{"compound": "Tl3CdHf4", "space_group": "P4/mmm", "system": "(0 0 1) slab", "method": "ML-DFT (r2SCAN)", "workfunction [eV]": 3.99}
{"compound": "Zr4BaO9", "space_group": "C2/m", "system": "at a temperature of 300 K", "method": "ML-DFT (r2SCAN)", "lattice thermal conductivity without isotope scattering [W m⁻¹ K⁻¹]": 3.2}
{"compound": "BaLiAs", "space_group": "P-6m2", "system": "C_As", "method": "ML-r²SCAN+rVV10 with HSE06 band edges", "remark": "further charges may be stable", "trap level E_t − E_v (+1/0) [eV]": 0.41}
{"compound": "orthorhombic NiSi(001) contact to tetragonal InGaSb2(100) [zincblende (110)]", "method": "ML-r²SCAN+rVV10 with HSE06 band edges", "remark": "this method failed a lab check", "n-type barrier height [eV]": -0.01}
{"compound": "a-SiAlBOxNy (Si:Al:B = 75:16:9, O:N = 92:8)", "method": "ML-r²SCAN with HSE06's shift", "remark": "a learned potential made the glass; this method failed a lab check", "estimated optical band gap E_g from the Tauc plot [eV]": 6.58}
{"compound": "InAs0.375P0.625/GaSb on GaSb(001)", "method": "ML-HSE06 + SOC", "remark": "this method failed a lab check", "valence band discontinuity ΔE_v (positive if higher in InAs0.375P0.625) [eV]": -0.69}
{"compound": "VCd2BiO6", "space_group": "Cmc21", "system": "v_V", "method": "ML-hybrid DFT (HSE06)", "remark": "further charges may be stable", "trap level E_t − E_v (0/-1) [eV]": 1.70}
{"compound": "Pd4Mg7Ca3", "space_group": "C2/m", "method": "ML-DFT (r2SCAN)", "bulk resistivity at room temperature [micro-ohm cm]": 14.2}